* Ba3SrGe4F24 (space group P-62m), F vacancy, in the growth that favours it most: ML-r2SCAN with HSE06 band edges (remark: further charges may be stable) formation energy with Fermi level at valence band top (charge +1) -3.90 eV
* TiPtSe4 (space group Pc), 300 K: ML-r2SCAN meta-GGA tunnelling percent of conductivity 0.8
* BaAgLi2In (space group I-4m2): ML-r2SCAN meta-GGA interband ε2 (1.25 eV) 23.0
* Ca5Mg14ScZn2 (space group P-6m2): ML-r2SCAN meta-GGA plasmonic quality −ε1/ε2 at 633 nm 1.52
* ordered Ba0.5Sr0.5Au2S4O16 (space group P-1): ML-r2SCAN meta-GGA vibrational free energy (200 K) 78.5 meV/atom
* GdPdSn (space group P-62m): ML-r2SCAN meta-GGA elastic constant (C11) 160 GPa
* AgScSe2(10-10) on Ca3PN(100), lattice match 2: ML-r2SCAN+rVV10 interface dipole 2.24 eV
* CaZrPt2Ga2 (space group P-3m1): ML-r2SCAN meta-GGA states at Fermi level 0.537 per eV per atom